Task: estimate the ML-DFT-r2SCAN result for P and Si on each other's sites in CuSiP2 in C2/m (charge: 0).
Answer: site-exchange energy for two neighboring atoms 1.12 eV

Task: estimate the ML-DFT-r2SCAN result for a single Cu ↔ V site swap in orthorhombic barium copper vanadium oxide BaCuV₂O₇ in Pnma, #62 (charge: 0).
Answer: site-exchange energy for two neighboring atoms 2.72 eV

Task: estimate the ML-r²SCAN+U result for W and O on each other's sites in Zr6Ge2WO3 in Pmmm (charge: 0).
Answer: site-exchange energy for two neighboring atoms 3.58 eV

Task: estimate the ML-DFT-r2SCAN result for Sb and Pt on each other's sites in Na2Pt3Sb2O12 in P-1 (charge: 0).
Answer: site-exchange energy for two neighboring atoms 0.35 eV

Task: estimate the ML-DFT-r2SCAN result for a single Zr ↔ Sc site swap in monoclinic scandium zirconium nitride Sc₄ZrN₄ in C2/m, #12 (charge: 0).
Answer: site-exchange energy for two neighboring atoms -0.01 eV

Task: estimate the ML-DFT-r2SCAN result for a single Sr ↔ Rh site swap in tetragonal Sr-Rh-Zn compound SrRh₂Zn₉ in I4₁/amd, #141 (charge: 0).
Answer: site-exchange energy for two neighboring atoms 2.88 eV

Q: What does ML-DFT-r2SCAN give for a single Mn ↔ Co site swap in tetragonal manganese cobalt germanide Mn₄Co₄Ge₇ in I4/mmm, #139 (charge: 0)?
A: The site-exchange energy for two neighboring atoms is 0.43 eV.

Q: What does ML-r²SCAN+rVV10 give for a single S ↔ Zn site swap in tetragonal ordered ZnS₀.₅Se₀.₅ in I-42d, #122 (charge: 0)?
A: The site-exchange energy for two neighboring atoms is 6.74 eV.

Q: What does ML-DFT-r2SCAN give for In and Sc on each other's sites in Ca2InScO6 in P21/c (charge: 0)?
A: The site-exchange energy for two neighboring atoms is 0.00 eV.

Task: estimate the ML-r²SCAN+rVV10 result for a single Ge ↔ In site swap in trigonal InGeS₃ in P-31m, #162 (charge: 0).
Answer: site-exchange energy for two neighboring atoms 2.23 eV

Task: estimate the ML-r²SCAN+rVV10 result for a single Te ↔ Li site swap in cubic lithium telluride LiTe in Fm-3m, #225 (charge: 0).
Answer: site-exchange energy for two neighboring atoms 2.11 eV

Q: What does ML-DFT-r2SCAN give for a single Ag ↔ Ba site swap in orthorhombic La-Ba-Ag compound LaBa₂Ag in Cmcm, #63 (charge: 0)?
A: The site-exchange energy for two neighboring atoms is 1.45 eV.

Q: What does ML-r²SCAN+rVV10 give for a single P ↔ Ba site swap in trigonal Ba₃P₂Se₈ in P-3m1, #164 (charge: 0)?
A: The site-exchange energy for two neighboring atoms is 4.13 eV.

Q: What does ML-r²SCAN+U give for a single S ↔ Ge site swap in tetragonal CrGeOS in I4/mmm, #139 (charge: 0)?
A: The site-exchange energy for two neighboring atoms is 2.31 eV.

Task: estimate the ML-r²SCAN+rVV10 result for As and Ca on each other's sites in Ca4As2O in I4/mmm (charge: 0).
Answer: site-exchange energy for two neighboring atoms 7.33 eV

Task: estimate the ML-DFT-r2SCAN result for a single Ag ↔ Ba site swap in monoclinic Ba-Ag compound BaAg in P2₁/m, #11 (charge: 0).
Answer: site-exchange energy for two neighboring atoms 2.56 eV

Task: estimate the ML-DFT-r2SCAN result for Ni and Zn on each other's sites in Ni5ZnSe in P4/mmm (charge: 0).
Answer: site-exchange energy for two neighboring atoms 0.82 eV

Task: estimate the ML-DFT-r2SCAN result for a single Nb ↔ S site swap in monoclinic niobium sulfide Nb₂S₃ in P2₁/m, #11 (charge: 0).
Answer: site-exchange energy for two neighboring atoms 6.57 eV

Task: estimate the ML-DFT-r2SCAN result for Ca and Sr on each other's sites in Sr5CaO6 in C2/m (charge: 0).
Answer: site-exchange energy for two neighboring atoms 0.03 eV

Task: estimate the ML-DFT-r2SCAN result for Al and Y on each other's sites in Y2AlGaAs2N2 in Pmc21 (charge: 0).
Answer: site-exchange energy for two neighboring atoms 2.55 eV

Q: What does ML-DFT-r2SCAN give for a single Cu ↔ In site swap in tetragonal Y-Cu-In compound YCu₂In₂ in I4/mmm, #139 (charge: 0)?
A: The site-exchange energy for two neighboring atoms is 0.64 eV.

Q: What does ML-r²SCAN+rVV10 give for a single Be ↔ Co site swap in monoclinic beryllium cobalt oxide Be₁₅CoO₁₆ in Cm, #8 (charge: 0)?
A: The site-exchange energy for two neighboring atoms is -0.06 eV.

Q: What does ML-DFT-r2SCAN give for a single Zn ↔ Co site swap in tetragonal Co-Zn compound CoZn₃ in I4/mmm, #139 (charge: 0)?
A: The site-exchange energy for two neighboring atoms is 0.30 eV.

Task: estimate the ML-DFT-r2SCAN result for Cu and Si on each other's sites in ScCu2Si3 in C2/m (charge: 0).
Answer: site-exchange energy for two neighboring atoms 0.83 eV

Q: What does ML-r²SCAN+rVV10 give for a single Ga ↔ Y site swap in cubic yttrium gallium antimonide YGa₃Sb₄ in P-43m, #215 (charge: 0)?
A: The site-exchange energy for two neighboring atoms is 0.74 eV.

Q: What does ML-r²SCAN+rVV10 give for a single In ↔ Sc site swap in monoclinic rubidium indium scandium telluride Rb₃In₂ScTe₆ in C2/m, #12 (charge: 0)?
A: The site-exchange energy for two neighboring atoms is 0.28 eV.

Q: What does ML-DFT-r2SCAN give for a single Si ↔ Sn site swap in monoclinic SnSi₂₃Se₄₈ in C2, #5 (charge: 0)?
A: The site-exchange energy for two neighboring atoms is 0.07 eV.

Task: estimate the ML-DFT-r2SCAN result for Ge and Pd on each other's sites in ScPd6Ge6 in P6/mmm (charge: 0).
Answer: site-exchange energy for two neighboring atoms 1.17 eV

Q: What does ML-DFT-r2SCAN give for a single Al ↔ Ni site swap in tetragonal cobalt nickel aluminum boride Co₅NiAl₂B₂ in P4/mbm, #127 (charge: 0)?
A: The site-exchange energy for two neighboring atoms is 0.53 eV.

Q: What does ML-DFT-r2SCAN give for a single Br ↔ Mg site swap in orthorhombic Mg₂NBr in Pna2₁, #33 (charge: 0)?
A: The site-exchange energy for two neighboring atoms is 4.95 eV.

Task: estimate the ML-DFT-r2SCAN result for In and Nb on each other's sites in Nb5In3 in I4/mcm (charge: 0).
Answer: site-exchange energy for two neighboring atoms 1.24 eV

Q: What does ML-r²SCAN+rVV10 give for As and Al on each other's sites in AlAs in P63mc (charge: 0)?
A: The site-exchange energy for two neighboring atoms is 3.43 eV.